amorphous As81Sc19 oxide by ML-HSE06 (remark: a learned potential made the glass) → predicted gap with tail states 4.59 eV
melt-quenched amorphous germanium oxynitride (N/(N+O) = 0.17) by ML-HSE06 (remark: a learned potential made the glass) → predicted gap with tail states 3.66 eV